Surrogate-model predictions

2H-MoS2 (P63/mmc), vacancy of S next to interstitial O; surrogate HSE06; E_bind (energy cost of separating the pair) for Va_S[0] + Oᵢ[0] -> (Va_S-Oᵢ)[0]: 1.15 eV
ordered Hf₀.₅Zr₀.₅O₂ (Pc), nearest-neighbor Be_Hf–Fe_Zr pair, an ordered alloy; surrogate HSE06; E_bind (energy cost of separating the pair) for Be_Hf[2-] + Fe_Zr[-] -> (Be_Hf-Fe_Zr)[3-]: -0.05 eV
zincite (OZn), nearest-neighbor Sb_Zn–Crᵢ pair; estimated HSE06; E_bind (energy cost of separating the pair) for Sb_Zn[+] + Crᵢ[0] + e⁻ -> (Sb_Zn-Crᵢ)[0]: 0.64 eV
zincblende CdTe (F4̄3m), Ptᵢ diffusion, 2+ charge state; estimated HSE06; migration barrier: 0.88 eV
zincblende Si₀.₅Ge₀.₅, nearest-neighbor As_Si–Siᵢ pair, an ordered alloy; estimated HSE06; E_bind (energy cost of separating the pair) for neutral pair from neutral constituents: 0.38 eV
diamond-cubic Ge, nearest-neighbor Clᵢ–Liᵢ pair; ML-estimated HSE06; E_bind (energy cost of separating the pair) for Fermi energy at the valence band edge: 0.03 eV
ZrSiO4 (I41/amd), Hf on Si's site next to P on Zr's site; estimated HSE06; E_bind (energy cost of separating the pair) for Hf_Si[0] + P_Zr[2+] -> (Hf_Si-P_Zr)[2+]: 0.63 eV
wurtzite AlN (P63mc), Sr on Al's site next to Zn on Al's site; ML-estimated HSE06; E_bind (energy cost of separating the pair) for Sr_Al[+] + Zn_Al[0] -> (Sr_Al-Zn_Al)[+]: 0.6 eV
GeO2 (P3121), H migration by the interstitial mechanism, α-quartz, charge -1; ML-predicted HSE06; migration barrier: 0.77 eV
diamond cubic Si (Fd-3m), interstitial Cu next to interstitial N; ML-predicted HSE06; E_bind (energy cost of separating the pair) for Fermi energy at the conduction band edge: 1.37 eV
α-Al₂O₃ (R3̄c), nearest-neighbor Sn_Al–Cᵢ pair; ML-estimated HSE06; E_bind (energy cost of separating the pair) for Sn_Al[+] + Cᵢ[2-] -> (Sn_Al-Cᵢ)[-]: 2.05 eV
bulk 2H-Se₂W (P6₃/mmc), Sᵢ diffusion, 2- charge state; estimated HSE06; migration barrier: 1.48 eV
cubic O₃Y₂ (Ia3̄), nearest-neighbor Zn_Y–Cᵢ pair; estimated HSE06; E_bind (energy cost of separating the pair) for Fermi energy at mid-gap: 2.03 eV
monoclinic ZrO2 (P21/c), Ga on Zr's site next to Mn on Zr's site; ML-HSE06; E_bind (energy cost of separating the pair) for Fermi energy at mid-gap: 0.04 eV
rhombohedral LaAlO3 (R-3c), Be on Al's site next to Li on La's site; surrogate HSE06; E_bind (energy cost of separating the pair) for Be_Al[+] + Li_La[0] -> (Be_Al-Li_La)[+]: 1.08 eV
zincblende GaSb, nearest-neighbor In_Ga–Ti_Ga pair; estimated HSE06; E_bind (energy cost of separating the pair) for neutral pair from neutral constituents: 0.01 eV
2H-S₂W (P6₃/mmc), nearest-neighbor Nb_W–Naᵢ pair; surrogate HSE06; E_bind (energy cost of separating the pair) for Nb_W[-] + Naᵢ[+] -> (Nb_W-Naᵢ)[0]: 0.46 eV
zincblende AsGa (F4̄3m), nearest-neighbor Liᵢ–Liᵢ pair; estimated HSE06; E_bind (energy cost of separating the pair) for Liᵢ[+] + Liᵢ[+] -> (Liᵢ-Liᵢ)[2+]: -0.3 eV
3C-CSi, Ga dopant on a Si site neighboring a vanadium dopant on a Si site; ML-predicted HSE06; E_bind (energy cost of separating the pair) for Fermi energy at the conduction band edge: -0.21 eV
monoclinic HfO₂, nearest-neighbor Li_Hf–Liᵢ pair; surrogate HSE06; E_bind (energy cost of separating the pair) for Li_Hf[3-] + Liᵢ[+] -> (Li_Hf-Liᵢ)[2-]: 1.87 eV
zincblende TeZn, nearest-neighbor Ag_Zn–S_Te pair; ML-predicted HSE06; E_bind (energy cost of separating the pair) for Ag_Zn[-] + S_Te[0] -> (Ag_Zn-S_Te)[-]: 0.26 eV
HfSiO4 (I41/amd), K on Si's site next to Na on Hf's site; ML-estimated HSE06; E_bind (energy cost of separating the pair) for K_Si[-] + Na_Hf[3-] -> (K_Si-Na_Hf)[4-]: 0.31 eV
sinoite (N₂OSi₂), nearest-neighbor Ti_Si–Niᵢ pair; surrogate HSE06 (remark: shallow levels aren't counted); (-/2-) CTL above the VBM: 5.92 eV
rocksalt MgO (Fm3̄m), vacancy-assisted diffusion of substitutional Lu on Mg sites, 1- charge state; ML-estimated r²SCAN; migration barrier: 3.12 eV
tetragonal O₃SrTi (I4/mcm), Wᵢ diffusion, 2+ charge state; ML-estimated r²SCAN; migration barrier: 1.92 eV
quartz (O₂Si) (P3₂21), nearest-neighbor As_Si–Ca_Si pair; ML-predicted HSE06; E_bind (energy cost of separating the pair) for neutral pair from neutral constituents: 3.96 eV
bixbyite In2O3 (Ia-3), Ga on In's site next to Sc on In's site; ML-predicted HSE06; E_bind (energy cost of separating the pair) for Ga_In[0] + Sc_In[0] -> (Ga_In-Sc_In)[0]: -0.01 eV
ZB InP, nearest-neighbor Hf_In–Sn_In pair; ML-estimated HSE06; E_bind (energy cost of separating the pair) for neutral pair from neutral constituents: -0.29 eV
beta-Ga2O3 (C2/m), Ti on Ga's site next to Ti on Ga's site; estimated HSE06 (remark: shallow levels aren't counted); (+/0) CTL below the CBM: 0.55 eV
CaF2 (Fm-3m), interstitial C next to interstitial Mn; ML-predicted HSE06 (remark: shallow levels aren't counted); (0/-) CTL above the VBM: 7.37 eV
zincblende BN, nearest-neighbor Ge_B–Re_B pair; ML-HSE06; E_bind (energy cost of separating the pair) for Ge_B[+] + Re_B[-] -> (Ge_B-Re_B)[0]: 1.17 eV
A-type La₂O₃, nearest-neighbor Hf_La–Ta_La pair; ML-estimated HSE06; E_bind (energy cost of separating the pair) for neutral pair from neutral constituents: 0.41 eV